1. SiO$_2$(001) (P4$_1$2$_1$2) on top of trigonal SnS$_2$(0001): ML-r2SCAN+rVV10 interface dipole Δ 1.89 eV
2. cubic ZnSe(110) on top of cubic GaSb(110): ML-r2SCAN+rVV10 interface dipole Δ 0.19 eV